The numbers that follow are not calculations or measurements: all are machine-learned estimates of what the specified method would give. Some random noise has been added.

System: interstitial Au at the boundary between Si(110) and a film of Zr$_5$Ge$_3$ (Mn5Si3 type) (remark: an idealized interface); functional: surrogate DFT (r2SCAN); bulk-to-interface segregation energy: -3.4 eV.
Property: dopant segregation energy (positive if the dopant prefers the semiconductor interior to every interface site); system: one In atom in place of a host Si atom at the interface of SiGe(100) with an overlayer of Ti$_{0.8}$B$_{0.2}$O$_{1.63}$N$_{0.18}$ (remark: an idealized interface; a learned potential made the glass); surrogate DFT (r2SCAN) value: -0.3 eV.
As for S at a site normally held by Si located at the Si(111)/Zr$_5$Ge$_3$ boundary (remark: an idealized interface), the segregation energy (best interface site versus semiconductor bulk, negative values favour pile-up) with surrogate DFT (r2SCAN) comes out at about -2.4 eV.
What does surrogate DFT (r2SCAN) give for the interface segregation energy (referenced to the dopant inside the semiconductor, negative if the best interface site attracts it) of Mg at a site normally held by Si at the boundary between Si(100) and a film of alpha-FeSi$_2$ (remark: an idealized interface)? -3.5 eV.
For the Te_Si substitutional defect sitting between the CuSe$_2$ (relaxed from COD 4105298) film and the Si(100) surface (remark: an idealized interface), surrogate DFT (r2SCAN) gives the solute segregation energy (energy with the dopant at its preferred interface site less that with it in the semiconductor) as -1.4 eV.
In this work, the interfacial segregation energy for one Sc atom in an interstitial position located at the Si(110)/Mo$_3$Si boundary (remark: an idealized interface) at the surrogate DFT (r2SCAN) level is -2.1 eV.
For one Mo atom in an interstitial position at the interface that Ge(110) forms with Ni$_3$Si (Cu3Au type) (remark: an idealized interface), surrogate DFT (r2SCAN) gives the dopant segregation energy as -2.6 eV.
According to surrogate DFT (r2SCAN), the minimum segregation energy (interface minus semiconductor interior, at the most favourable site) for As on the Si sublattice at the interface of ErSb (rock salt) on Si(110) (remark: an idealized interface) equals -1.4 eV.
This section concerns a single Sc interstitial located at the Si(110)/Mo$_3$Ge boundary (remark: an idealized interface), whose solute segregation energy (energy with the dopant at its preferred interface site less that with it in the semiconductor) in surrogate DFT (r2SCAN) is -2.9 eV.
The predicted segregation energy per dopant atom for a substitutional B atom at the interface of Ni$_3$Ge on Ge(100) (remark: an idealized interface), using surrogate DFT (r2SCAN), is -1.4 eV.
As for an interface between TiCu$_2$Al and Si(110) containing Pd at an interstitial site (remark: an idealized interface), the best-site segregation energy (interface minus semiconductor interior) with surrogate DFT (r2SCAN) comes out at -1.98 eV.
Surrogate DFT (r2SCAN) predicts the segregation energy for P occupying one Si site at the Si(100) face beneath a layer of Al$_2$Mg$_2$O$_5$ (remark: an idealized interface; a learned potential made the glass) to be -0.37 eV.
Next is substitutional As at the boundary between SiGe(100) and a film of Cr (remark: an idealized interface), where surrogate DFT (r2SCAN) puts the segregation energy (final minus initial energy as the dopant leaves the semiconductor interior for the best interface site) at -1.22 eV.
According to surrogate DFT (r2SCAN), the best-site segregation energy for substitutional C on the Si site at the interface of Si(111) with an overlayer of Er (remark: an idealized interface) equals -0.7 eV.
In surrogate DFT (r2SCAN), the segregation energy per atom (most stable interface position minus a position inside the semiconductor) associated with an interface between Nb$_3$Ga$_2$ and Si(110) containing a single O interstitial (remark: an idealized interface) is -0.8 eV.
Within surrogate DFT (r2SCAN), the segregation energy (final minus initial energy as the dopant leaves the semiconductor interior for the best interface site) for a substitutional Ge atom at the interface of BaGe$_6$ on Si(100) (remark: an idealized interface) comes to about -0.4 eV.
